Formula & Functional & Mass density [g/cc] \\
\hline
melt-quenched amorphous SiO₂-La₂O₃-Y₂O₃ (22.1 mol% La₂O₃ and 12.1 mol% Y₂O₃, balance SiO₂) & an ML model of a learned potential & 4.3 \\
melt-quenched amorphous As₃Ge₃Si₅Te₈₉ & an ML model of a learned potential & 5.5 \\
melt-quenched amorphous Ge₃₀Sb₈Se₁₅Si₁₆Te₃₁ & an ML model of a learned potential & 4.7 \\
melt-quenched amorphous Si₀.₃₈Sr₀.₂₈Al₀.₂₄Ti₀.₁OxNy (N/(N+O) = 0.1) & an ML model of a learned potential & 3.3 \\
melt-quenched amorphous SiO₂-Ta₂O₅-Y₂O₃-TiO₂ (15.7 mol% Ta₂O₅, 8.4 mol% TiO₂ and 4.8 mol% Y₂O₃, balance SiO₂) & an ML model of a learned potential & 3.8 \\
melt-quenched amorphous As₆Se₈₈Si₆ & an ML model of a learned potential & 3.9 \\
melt-quenched amorphous Si₀.₈₇La₀.₁₃OxNy (N/(N+O) = 0.35) & an ML model of a learned potential & 3.2 \\
melt-quenched amorphous Si₀.₅₂Ca₀.₂₄Sc₀.₂₄OxNy (N/(N+O) = 0.36) & an ML model of a learned potential & 3.1 \\
melt-quenched amorphous Sc₂O₃-SiO₂ (45 mol% SiO₂, balance Sc₂O₃) & an ML model of a learned potential & 3.4 \\
melt-quenched amorphous Se₈₂Te₁₈ & an ML model of a learned potential & 4.5 \\
amorphous Zn10Sb4Te77Se9 & an ML model of a learned potential & 5.6 \\
amorphous As57Sr30Al13 oxynitride with 15% N & an ML model of a learned potential & 4.1 \\
melt-quenched amorphous SiO₂-MgO-La₂O₃ (27.7 mol% MgO and 2.6 mol% La₂O₃, balance SiO₂) & an ML model of a learned potential & 2.6 \\
amorphous As31Sb15Te54 & an ML model of a learned potential & 5.6 \\
melt-quenched amorphous As₁₃Ga₂₀Se₃₆Te₃₁ & an ML model of a learned potential & 4.9 \\
melt-quenched amorphous As₄Ga₁₃S₄₄Se₃₉ & an ML model of a learned potential & 3.3 \\
melt-quenched amorphous MgO-Al₂O₃-TiO₂ (13.6 mol% Al₂O₃ and 13.6 mol% TiO₂, balance MgO) & an ML model of a learned potential & 3.1 \\
melt-quenched amorphous La₂O₃-SiO₂-SrO (28.2 mol% La₂O₃ and 20.5 mol% SrO, balance SiO₂) & an ML model of a learned potential & 4.7 \\
melt-quenched amorphous SiO₂-TiO₂-Y₂O₃ (43.9 mol% TiO₂ and 7 mol% Y₂O₃, balance SiO₂) & an ML model of a learned potential & 3.3 \\
melt-quenched amorphous Al₀.₇₁Ta₀.₂₉OxNy (N/(N+O) = 0.1) & an ML model of a learned potential & 4.8 \\
amorphous As58Ga11Se21Te10 & an ML model of a learned potential & 4.7 \\
melt-quenched amorphous Si₀.₈₁Sc₀.₁₂La₀.₀₇O₁.₉₀₅ & an ML model of a learned potential & 2.6 \\
amorphous Si91Ta5Ti4 oxynitride with 18% N & an ML model of a learned potential & 2.7 \\
melt-quenched amorphous SiO₂-Al₂O₃-MgO-SrO (9.9 mol% Al₂O₃, 9.9 mol% MgO and 8.8 mol% SrO, balance SiO₂) & an ML model of a learned potential & 2.5 \\
melt-quenched amorphous Ga₁₉Ge₁₅Se₈Te₅₈ & an ML model of a learned potential & 5.2 \\
amorphous Mg37Si25Al23Sr15 oxide & an ML model of a learned potential & 3.1 \\
melt-quenched amorphous Si₀.₉₃Sc₀.₀₇O₁.₉₆₅ & an ML model of a learned potential & 2.2 \\
amorphous Si93La7 oxide & an ML model of a learned potential & 2.4 \\
amorphous Ge25S50Se25 & an ML model of a learned potential & 2.8 \\
melt-quenched amorphous Al₀.₅₂Si₀.₄₈OxNy (N/(N+O) = 0.17) & an ML model of a learned potential & 2.7 \\
melt-quenched amorphous Si₀.₈₃Mg₀.₁Sr₀.₀₇OxNy (N/(N+O) = 0.39) & an ML model of a learned potential & 2.8 \\
melt-quenched amorphous As₁₅S₆₅Si₂₀ & an ML model of a learned potential & 2.1 \\